# Values estimated by a neural network for possibly hypothetical materials

ordered Hf₀.₂₅Zr₀.₇₅Pa₂N₃ in P3m1, trigonal by ML-r2SCAN, from the Fermi surface => ⟨ωp⟩ 2.99 eV
amorphous B₂₁.₆Si₉.₁P₄Al₁.₈O₆₃.₄ by ML-r2SCAN+rVV10 (remark: a learned potential made the glass) => volumetric mass density 2.06 g/cm³
LaNiPdSb₂ in P4/nmm, tetragonal by ML-r²SCAN => incompressibility 102 GPa
junction between HgZnSe (Hg fraction 0.1875) and InAlP (In fraction 0.5625), pseudomorphic on GaP(110) by ML-HSE06 with spin–orbit coupling (remark: this method failed a lab check) => valence-band offset (Hg₀.₁₈₇₅Zn₀.₈₁₂₅Se minus In₀.₅₆₂₅Al₀.₄₃₇₅P) 0.02 eV
Pt(100) grown on BaCu₂O₂(001), fit 2 by ML-r2SCAN+rVV10 (remark: this method failed a lab check) => work of interfacial separation 1.91 J/m2
Mn₄PdTe₅ in C2/m, monoclinic by ML-r²SCAN => plasma energy ħω_p 2.21 eV
two-layer YSe₃ slab by ML-r2SCAN+rVV10 (remark: this method failed a lab check) => interlayer separation energy 0.372 J/m2
Si₃As₄ in Fd3̄m, cubic, substitutional Ga on the Si site by ML-r2SCAN with HSE06 band edges (remark: further charges may be stable) => (0/1−) acceptor level above the valence band 0.02 eV